Surrogate-model predictions

ML-estimated r²SCAN+rVV10 gives the Ta₂N(0001) (P3̄1m)/SrTiO₃(100) (Pm3̄m) interface (remark: this method failed a lab check: work of separation) a work per unit area to separate the interface into two free surfaces of 3.45 J/m^2. ML-estimated r²SCAN+rVV10 predicts that the Pb₃O₄(100) (Pbam)/SrF₂(110) (Fm3̄m) interface has a work per unit area to separate the interface into two free surfaces of 0.48 J/m^2. ML-estimated r²SCAN+rVV10 gives the Pd₃Te₂(110) (Cmcm)/YF₃(101) (Pnma) interface (remark: this method failed a lab check: work of separation) a work per unit area to separate the interface into two free surfaces of 0.47 J/m^2. ML-estimated r²SCAN+rVV10 gives the Gd₂BiO₂(103) (I4/mmm)/Ca₄As₂O(001) (I4/mmm) interface (remark: this method failed a lab check: work of separation) a work per unit area to separate the interface into two free surfaces of 0.78 J/m^2. ML-estimated r²SCAN+rVV10 predicts that the Zr₃Te(110) (I4̄)/NbB₂(101̄1) (P6/mmm) interface has a work per unit area to separate the interface into two free surfaces of 4.14 J/m^2. ML-estimated r²SCAN+rVV10 gives the YH₂(111) (Fm3̄m)/Ti₅Si₃(0001) (P6₃/mcm) interface a work per unit area to separate the interface into two free surfaces of 2 J/m^2. ML-estimated r²SCAN+rVV10 predicts that C2/m Ni3Sn4(001) on Pm-3m TlCl(110) (remark: this method failed a lab check: work of separation) has a work per unit area to separate the interface into two free surfaces of 0.63 J/m^2. ML-estimated r²SCAN+rVV10 predicts that the CaAg(111) (Cmcm)/Sr₂SnS₄(010) (Ama2) interface (remark: this method failed a lab check: work of separation) has a work per unit area to separate the interface into two free surfaces of 1.04 J/m^2. ML-estimated r²SCAN+rVV10 predicts that I4/m Ti5Se4(100) on Fm-3m Ir2P(111) has a work per unit area to separate the interface into two free surfaces of 1.72 J/m^2. ML-estimated r²SCAN+rVV10 gives the Ag(111) (Fm3̄m)/BN(111)B (F4̄3m) interface (remark: this method failed a lab check: work of separation) a work per unit area to separate the interface into two free surfaces of 1.12 J/m^2. ML-estimated r²SCAN+rVV10 predicts that β-NaFeO2-structured LiGaO₂(010) with a Sr(001) overlayer (remark: this method failed a lab check: a work of adhesion's change between two substrates) has a reversible work per unit area to separate the interface into two free surfaces of 1.59 J/m^2. ML-estimated r²SCAN+rVV10 gives the V₃Si(110) (Pm3̄n)/PdGe(101) (Pnma) interface a work per unit area to separate the interface into two free surfaces of 4.09 J/m^2. ML-estimated r²SCAN+rVV10 predicts that the Hf(0001) (P6₃/mmc)/La₄Ti₃O₁₂(011̄2) (R3̄) interface (remark: this method failed a lab check: work of separation) has a work per unit area to separate the interface into two free surfaces of 2.22 J/m^2. ML-estimated r²SCAN+rVV10 predicts that the BaTe₂(112) (I4/mcm)/SnS(100) (Pnma) interface has a work per unit area to separate the interface into two free surfaces of 0.41 J/m^2. ML-estimated r²SCAN+rVV10 predicts that the Os(101̄1) (P6₃/mmc)/NbAs(001) (I4₁md) interface has a work per unit area to separate the interface into two free surfaces of 5.69 J/m^2. ML-estimated r²SCAN+rVV10 gives calcite-structured CaCO₃(101̄4) with a Ni(111) overlayer (remark: this method failed a lab check: a work of adhesion's change between two substrates) a reversible work per unit area to separate the interface into two free surfaces of 0.87 J/m^2. ML-estimated r²SCAN+rVV10 gives the YCo₅(112̄1) (P6/mmm)/Hf(0001) (P6₃/mmc) interface a work per unit area to separate the interface into two free surfaces of 4.45 J/m^2. ML-estimated r²SCAN+rVV10 predicts that the NaBiO₃(0001) (R3̄)/K₃P(101̄0) (P6₃/mmc) interface has a work per unit area to separate the interface into two free surfaces of 1.1 J/m^2. ML-estimated r²SCAN+rVV10 gives the VRh₃(100) (Pm3̄m)/Cu₃Au(100) (Pm3̄m) interface a work per unit area to separate the interface into two free surfaces of 5.12 J/m^2. ML-estimated r²SCAN+rVV10 gives the ThTe(110) (Pm3̄m)/Ar(110) (Fm3̄m) interface (remark: this method failed a lab check: work of separation) a work per unit area to separate the interface into two free surfaces of 0.17 J/m^2. ML-estimated r²SCAN+rVV10 gives Fm-3m K2S(111) on F-43m CdTe(111)A a work per unit area to separate the interface into two free surfaces of 0.51 J/m^2. ML-estimated r²SCAN+rVV10 gives the ZnSiO₃(100) (C2/c)/CaSnO₃(0001) (R3̄) interface a work per unit area to separate the interface into two free surfaces of 1.72 J/m^2. ML-estimated r²SCAN+rVV10 gives I4/mcm W5Si3(110) on Pm-3n Mo3Si(110) a work per unit area to separate the interface into two free surfaces of 5.23 J/m^2. ML-estimated r²SCAN+rVV10 gives the NiO(100) (Fm3̄m)/AlO₂H(100) (Pnma) interface a work per unit area to separate the interface into two free surfaces of 0.87 J/m^2.